ML estimates for real and hypothetical materials.

| formula | space group | functional | result |
|---|---|---|---|
| SrZn2O3 | Cc | ML-r2SCAN shifted to the HSE06 gap | RI at 589 nm 1.95 |
| Na3Si2O | No. 63 | ML-r2SCAN+rVV10 | elastic constant C44 21.5 GPa |